Approximate values: calculated results with some random noise added.

We report the approximate r²SCAN+rVV10 with HSE06 band edges CBO (LaOCl relative to ScOBr) for 1L-LaOCl/1L-ScOBr as 1.1 eV.
Approximate r²SCAN+rVV10 with HSE06 band edges puts the CBO (PtTeSe relative to PtSe2) for PtTeSe on PtSe2 at -0.68 eV.
The CBO (ZrSeS relative to MoTe2) that approximate r²SCAN+rVV10 with HSE06 band edges assigns to 1L-ZrSeS/1L-MoTe2 is about -0.84 eV.
Turning to 1L-PtTe2/1L-HfSeS (remark: unreliable, as it has next to no gap), the approximate r²SCAN+rVV10 with HSE06 band edges CBO (PtTe2 relative to HfSeS) amounts to 1.3 eV.
At the approximate r²SCAN+rVV10 with HSE06 band edges level, the CBO (WSe2 relative to WSi2N4) for 1L-WSe2/1L-WSi2N4 is -0.43 eV.
Property: CBO (ZrNBr relative to HfS3); system: 1L-ZrNBr/1L-HfS3; approximate r²SCAN+rVV10 with HSE06 band edges value: about -0.15 eV.
With exchange and correlation described by approximate r²SCAN+rVV10 with HSE06 band edges, the CBO (CaFI relative to ZrNI) for 1L-CaFI/1L-ZrNI is 2.38 eV.
Entry for CF on MoTe2: approximate r²SCAN+rVV10 with HSE06 band edges CBO (CF relative to MoTe2) = about 0.14 eV.
